# ML estimates

[ML-DFT-r2SCAN] Sc10Ge3As3 (Pc): bulk modulus = 90 GPa
[ML-DFT-r2SCAN] Y3NiIn3Ga2 (P-62m): bulk modulus = 81 GPa